Machine-learning estimates, not calculations

| formula | theory | work per unit area to separate the interface into two free surfaces [J/m²] |
|---|---|---|
| CdCN2(01-12) (R-3m) grown on Sr2PdO3(001) (Immm) | ML-r2SCAN+rVV10 | 0.74 |